# Approximate values from a learned model for possibly hypothetical materials (not calculations)

According to ML-r²SCAN, crystalline Ir deposited on HfSiO$_{4}$ (remark: a learned potential made the glass) has an unrelaxed work of separation of 0.74 J m⁻².
At the ML-r²SCAN level, Hf$_{3}$Bi deposited on ZrO$_{2}$ (remark: a learned potential made the glass) shows an unrelaxed work of separation of 2.59 J m⁻².